Rb₂O (111)/triclinic HfZrO₄ (001) [baddeleyite (001)]
functional: ML-r²SCAN+rVV10 with HSE06 band edges
valence band offset ΔEv (positive if lower in HfZrO₄): 4.37 eV

ordered CsBaTa₀.₄Nb₀.₆S₄ [P1̄], point defect K_Ba, at the chemical potential limit most favorable to the defect
functional: ML-r²SCAN with HSE06 band edges
remark: further charges may be stable
defect formation enthalpy with the Fermi energy at midgap: 0.22 eV

P63/mmc Tm(10-10) on Pnma LaInO3(110)
functional: ML-r²SCAN+rVV10 with HSE06 band edges
remark: this method failed a lab check; 4f levels left out
electron Schottky barrier: 0.64 eV

CrOs₃ [P6₃/mmc]
functional: ML-r²SCAN
shear elastic modulus: 211 GPa

In₀.₂₅Al₀.₃₁₂₅Ga₀.₄₃₇₅N/AlₓGa₁₋ₓN (x = 0.9375) heterostructure on a (0001) GaN substrate
functional: ML-HSE06 with spin–orbit coupling
remark: this method failed a lab check
conduction band offset ΔEc (positive if lower in In₀.₂₅Al₀.₃₁₂₅Ga₀.₄₃₇₅N): 1.54 eV

amorphous Te-doped HfO₂ (7 cation % Te)
functional: ML-r²SCAN+rVV10
remark: a learned potential made the glass
Young modulus: 140 GPa

amorphous lanthanum yttrium titanium oxide (La₀.₇Y₀.₁₉Ti₀.₁₁O₁.₅₅₅)
functional: ML-r²SCAN
remark: a learned potential made the glass
dielectric constant κ (static): 24.4

Mg2Al2Ga3Ag5Pt4 [P21]
functional: ML-r²SCAN
unscreened plasma frequency: 4.72 eV

Ca2CdP2 [Cmc21], Pt on P's site
functional: an ML model of the study of a defect (r²SCAN, against HSE06's band edges)
remark: further charges may be stable
defect formation energy at mid-gap under the most favorable growth conditions: 1.81 eV

xenotime-type holmium orthoarsenate, point defect Se_As
functional: ML-DD-RSH-CAM
remark: further charges may be stable; 4f levels left out
E(+/0) - E_VBM: 5.39 eV

Fm-3m NbC(100) on P-3m1 MgBr2(0001)
functional: ML-r²SCAN+rVV10 with HSE06 band edges
remark: this method failed a lab check
electron Schottky barrier: 0.80 eV

Fe-W-Ta amorphous alloy (10 at.% W and 7 at.% Ta, balance Fe)
functional: ML-r²SCAN
remark: a learned potential made the glass; the modulus is about 15% above a fully relaxed glass's
Young modulus: 156 GPa

crystalline Mo3Ta on amorphous ZrO2 with 7 O/nm² between them
functional: ML-r²SCAN
remark: a learned potential made the glass
work of adhesion Wad for rigid separation: 2.82 J/m2

CsHgNpTe₃ [P4/n]
functional: ML-r²SCAN+rVV10
remark: without LO-TO splitting
highest optical phonon frequency at Γ: 146 cm⁻¹

amorphous hafnium zirconium tellurium niobium oxide (Hf₀.₄Zr₀.₂₃Te₀.₂₂Nb₀.₁₅O₂.₀₇₅)
functional: ML-r²SCAN+rVV10
remark: a learned potential made the glass
Young modulus: 99 GPa

K (110)–ZrO₂ (1̄11) (baddeleyite structure) interface
functional: ML-r²SCAN+rVV10 with HSE06 band edges
electron Schottky barrier: 0.38 eV